- Co2Ir (P-3m1, #164): ML-DFT (r2SCAN) estimated energy gap 0.00 eV
- CsNaGa2Cl8 (R-3, #148): ML-r2SCAN+rVV10 hole effective mass mh* 12.1 m0
- La2BMg2 (I4/mmm, #139): ML-DFT-PBEsol resistivity ρ at 300 K 60 μΩ·cm
- GeSb6SiTe12 (P3m1, #156): ML-r2SCAN+rVV10 estimated energy gap 0.38 eV
- a-Ga–Si–Sn–Ge–O (10.5 at.% Ga, 10.5 at.% Si, 10.5 at.% Sn, 3.5 at.% Ge and 64.9 at.% O): ML-r2SCAN+rVV10 (remark: a learned potential made the glass) ΔEf -2.14 eV per atom
- Na3TaSe4 (I-43m, #217), (1 1 0) surface: ML-DFT (r2SCAN) DFT-r2SCAN H2O adsorption energy -0.73 eV
- YSn4Ta3O13 (P1, #1): ML-r2SCAN, quasi-harmonic to first order mean linear thermal expansion coefficient at room temperature from r2SCAN 5.6 ppm/K
- In0.0625Ga0.9375As0.125P0.875/GaAs0.1875P0.8125 on GaAs0.0625P0.9375(001): ML-HSE06 with spin–orbit coupling (remark: this method failed a lab check) barrier height for electrons going from In0.0625Ga0.9375As0.125P0.875 to GaAs0.1875P0.8125 0.02 eV
- P21 Te2O5(001)/Pm-3m LaPb3(100) interface: ML-r2SCAN+rVV10 (remark: this method failed a lab check) W_sep 2.29 J m-2
- ZnSn2O5 (Cmcm, #63), Al_Sn defect, at the defect's most favorable μ limit: ML-r2SCAN with HSE06 band edges (remark: further charges may be stable) formation energy with the Fermi level at midgap 1.49 eV
- Ba3Sn2O7 (Cmcm, #63), migration of the O vacancy, ion charge: -2, path: the easiest: ML-r2SCAN on a learned potential's paths migration barrier 0.60 eV
- bilayer Ni2AsS2: ML-r2SCAN+rVV10 (remark: this method failed a lab check) work of separation W_sep 0.454 J m-2
- a-Si–Ta–O (26.9 at.% Si, 5.5 at.% Ta and 67.6 at.% O): ML-DFT (r2SCAN) (remark: a learned potential made the glass) formation energy E_f -2.93 eV per atom
- CsLi2As (Pmmn, #59), (1 0 1) surface: ML-r2SCAN+rVV10 surface energy σ 0.41 J m-2
- Td-WTe2/monolayer BiOI junction: ML-r2SCAN+rVV10 Wad (unrelaxed) 0.21 J m-2
- NbSn2/4H-SiC(000-1): ML-r2SCAN with HSE06 band edges (remark: this method failed a lab check) Schottky barrier height for electrons 2.01 eV